Machine-learning estimates for known or invented materials (not calculations):

Task: estimate the ML-r2SCAN+rVV10 with HSE06 band edges result for a BaS(100) [Fm-3m]/SnO2(100) [P42/mnm] junction, fit 2.
Answer: conduction band offset ΔEc (positive if lower in SnO2) 2.63 eV

Task: estimate the ML-r2SCAN+U result for NaCrF6 [R-3].
Answer: energy separation to the next conduction band of the same spin 0.06 eV

Task: estimate the ML-r²SCAN result for Zn3Sr2C4Ge [No. 164].
Answer: ε2^inter(3 eV) 6.73

Q: What does ML-r²SCAN give for PtNiP [No. 31]?
A: The smallest intraband plasma frequency is 3.46 eV.